- tetragonal intermetallic TiPd(102) surface (P4₂/mmc): ML-r²SCAN electron work function 4.07 eV